# ML estimates (not simulated directly)

| Formula | Symmetry | Functional | Vibrational zero-point energy [meV/atom] |
|---|---|---|---|
| K4Li2LaGa3F18 | P-1 | ML-DFT (r2SCAN) | 48.7 |